As8H6Br4OS (space group P-1, triclinic) was studied in ML-r²SCAN+rVV10, where its estimated least direct gap equals 2.25 eV.
PaSr2Na3O6 (space group C2/m, monoclinic) was studied in ML-HSE, where its estimated least direct gap equals 5.38 eV.
NiCaSrF6 (space group P-31c, trigonal) was studied in ML-r²SCAN+U, where its estimated least direct gap equals 5.48 eV.
Within ML-HSE, KBa4NaRe2O12 (space group P21/c) is found to have an estimated least direct gap of 3.52 eV.